Rough figures, taken from calculations and perturbed at random.

The predicted metastable transition level ε(+/0) measured from the VBM for Zr on Al's site next to interstitial H in α-Al2O3 (R-3c), using approximate r2SCAN, is 2.8 eV.
For a carbon substitutional on oxygen next to a sulfur substitutional on oxygen (C_O–S_O) in monoclinic HfO2 (P21/c) (remark: C_O–S_O(+4) may not be converged; a level of C_O–S_O may be missing), the metastable transition level ε(5+/4+) measured from the VBM at the approximate HSE06 level of theory is about 2.46 eV.
The approximate r2SCAN metastable transition level ε(3+/2+) measured from the VBM for a carbon substitutional on oxygen next to an oxygen vacancy (C_O–V_O) in monoclinic Ga2O3 is about 0.43 eV.
Evaluating the metastable transition level ε(0/−) measured from the VBM for a titanium substitutional on gallium next to an oxygen self-interstitial (Ti_Ga–O_i) in monoclinic Ga2O3 with approximate r2SCAN gives about 1.52 eV.
The approximate r2SCAN number for the metastable transition level ε(+/0) measured from the VBM of a fluorine substitutional on oxygen next to a strontium substitutional on hafnium (F_O–Sr_Hf) in monoclinic ordered Hf0.5Zr0.5O2 (Pc, ordered arrangement of the alloy atoms) (remark: the host may rearrange around F_O–Sr_Hf(+1)) is about 0.2 eV.
Density functional theory with approximate r2SCAN puts the metastable transition level ε(2−/3−) measured from the VBM for As on Si's site next to Mg on Si's site in alpha-quartz SiO2 (P3221) (remark: As_Si–Mg_Si(-3) has rearranged away from the named sites; the host may rearrange around As_Si–Mg_Si(-3); As_Si–Mg_Si(-3) may not be converged) at about 4.98 eV.
Approximate HSE06 | a calcium substitutional on gallium next to a gallium self-interstitial (Ca_Ga–Ga_i) in beta-Ga2O3 (C2/m) | metastable transition level ε(+/0) measured from the VBM | about 4.25 eV
For the metastable transition level ε(+/0) measured from the VBM for a sulfur substitutional on arsenic next to a selenium substitutional on arsenic (S_As–Se_As) in ZB GaAs (remark: the host may rearrange around S_As–Se_As(0)), the approximate r2SCAN value is about 0.60 eV.
With the approximate r2SCAN functional, the metastable transition level ε(5+/4+) measured from the VBM for C on O's site next to a vacancy of O in bixbyite In2O3 (Ia-3) (remark: the host may rearrange around C_O–v_O(+4)) works out to about -0.05 eV.
What does approximate PBE0 give for the metastable transition level ε(+/0) measured from the VBM of a phosphorus substitutional on silicon (P_Si) in alpha-quartz SiO2 (P3221)? about 6.84 eV.
When a tin substitutional on hafnium next to a zirconium substitutional on hafnium (Sn_Hf–Zr_Hf) in monoclinic HfO2 is treated with approximate HSE06, the metastable transition level ε(0/−) measured from the VBM is 4.74 eV.
The metastable transition level ε(2+/+) measured from the VBM for Ge on Al's site next to interstitial H in wurtzite AlN (P63mc), according to approximate HSE06, is about 3.47 eV.
Modelling a nitrogen substitutional on oxygen next to a lanthanum vacancy (N_O–V_La) in A-La2O3 (remark: N_O–v_La(+4) may not be converged) with approximate r2SCAN, one finds that the metastable transition level ε(4+/3+) measured from the VBM is 1.7 eV.
The metastable transition level ε(+/0) measured from the VBM that approximate r2SCAN assigns to the hydrogen interstitial (H_i) in theta-Al2O3 is about 4.95 eV.
Modelling a chlorine substitutional on carbon next to the nitrogen interstitial (Cl_C–N_i) in 4H-SiC (remark: Cl_C–N_i(+2) is lower with its parts further apart) with approximate r2SCAN, one finds that the metastable transition level ε(2+/+) measured from the VBM is 2.24 eV.
Using approximate r2SCAN, we find that the metastable transition level ε(0/−) measured from the VBM for Mg on Hf's site next to Ti on Hf's site in monoclinic HfO2 (P21/c) is 0.36 eV.
